Estimates, from a fitted model

Columns: ML-estimated fundamental gap [electron volts]; ML-estimated highest optical mode frequency [cm⁻¹]; ML-estimated thermal conductivity λ [W m⁻¹ K⁻¹]; ML-estimated bulk modulus [gigapascals]
Cs<sub>2</sub>SnCl<sub>5.49</sub>Br<sub>0.51</sub>: 4.2 315 0.64 10.6
Zn3P1.5Sb0.5: 0.9 324 2.38 68
sodium silver oxide (Na<sub>0.04</sub>Ag<sub>1.96</sub>O): 1.7 537 1.77 74
Na<sub>2</sub>ZnSiSe<sub>4</sub>: 3.0 427 0.85 31.2
KGeSb: 0.67 225 1.96 29.4
RbCl<sub>0.62</sub>I<sub>0.38</sub>: 6.7 123 1.62 14.4
Mo<sub>3</sub>O<sub>12</sub>Sb<sub>2</sub>: 2.9 958 2.27 41.7
Na0.6K0.4Ag2SbS4: 2.2 378 0.442 33.8